Machine-learning estimates, not calculations

Compound	Theory	Remark	Ideal work of separation (W_sep) [J m⁻²]
Cmcm ScGe(111) on R-3m Ti5Al2C3(0001)	surrogate r2SCAN+rVV10	-	3.3
I4/mcm Ta5Si3(110) on Pmmn CuTe(001)	surrogate r2SCAN+rVV10	-	1.8
tetragonal Pd4S (001) grown on monoclinic Ni3Sn4 (100)	surrogate r2SCAN+rVV10	-	3.6
Im-3m Nb(111) on Pnnm InS(101)	surrogate r2SCAN+rVV10	this method failed a lab check: work of separation	3.1
cubic ThN (100) grown on cubic FeCo (110)	surrogate r2SCAN+rVV10	-	2.7
bcc W (100) grown on monoclinic In2Ge2O7 (110)	surrogate r2SCAN+rVV10	this method failed a lab check: work of separation	3.1
Fm-3m Fe3Al(100) on Fd-3m MgCu2(111)	surrogate r2SCAN+rVV10	-	3.2
orthorhombic YSi (010) grown on cubic MgPd (111)	surrogate r2SCAN+rVV10	-	2.7
cubic ScPt (110) grown on tetragonal BaTiO3 (110)	surrogate r2SCAN+rVV10	this method failed a lab check: work of separation	1.9
hexagonal V2AlC (10-10) grown on hexagonal NdGa2 (10-12)	surrogate r2SCAN+rVV10	-	2.1
L12 CuAu3 (111) grown on cubic Fe (100)	surrogate r2SCAN+rVV10	-	3
cubic ZrB12 (111) grown on fluorite-type PrH2 (111)	surrogate r2SCAN+rVV10	-	3.1